C2/m Nb2Se(001) on Fm-3m K2Te(111), fit 2 was studied in ML-r2SCAN+rVV10 with HSE06 band edges (remark: this method failed a lab check), where its E_c − E_F at the interface equals 1.14 eV. a-HfO2-SiO2-Nb2O5-PbO (molar ratio 54.9:23.1:9.9:12.1) was studied in ML-r2SCAN+rVV10 (remark: a learned potential made the glass), where its ΔE_form equals -3.21 eV/atom. Within ML-r2SCAN+rVV10, Pb6Sn2SbTe3 (C2/m) is found to have a plasma energy of 4.21 eV. Within ML-HSE06, a polonium-for-carbon substitution (Po_C) in SrY2Al8C8 (P2/m, monoclinic) (remark: further charges may be stable) is found to have a (+1/0) level relative to the valence band maximum of 0.81 eV. Within ML-r2SCAN, Mn5Ge(11-2) surface (P21/m, monoclinic) is found to have a surface energy of 1.34 J/m2. Ba10ZrNpW2O20 (P2, monoclinic) (for T = 300 K) was studied in ML-r2SCAN, where its isotopically pure lattice thermal conductivity equals 1.38 W/(m K). Interstitial fluorine (F_i) in NaY3F10 (Fm-3m, cubic) (in the growth environment that most promotes this defect) was studied in ML-r2SCAN with HSE06 band edges (remark: further charges may be stable), where its defect formation energy with E_F halfway between the VBM and CBM equals -1.24 eV. ordered Hg0.25Zn0.75Te (Pmn21, orthorhombic) was studied in ML-HSEsol, where its static dielectric constant equals 11.1.